{"formula": "amorphous Y2Hf2O7 deposited on ML WS2", "xc": "ML-r2SCAN with hybrid band edges", "remark": "a learned potential made the glass; this method failed a lab check", "electron barrier [eV]": 2.71}
{"formula": "tetragonal CsAu9Ba16(210) surface", "sg": "#123", "xc": "ML-r2SCAN+rVV10", "surface energy [J/m²]": 0.43}
{"formula": "monoclinic V12CN3", "sg": "#12", "xc": "ML-r²SCAN", "plasma frequency [eV]": 2.84}
{"formula": "amorphous HfSiO4 covered by W3Hf, with 4.5 O/nm² at the interface", "xc": "ML-r²SCAN", "remark": "a learned potential made the glass", "unrelaxed work of separation [J/m²]": 2.06}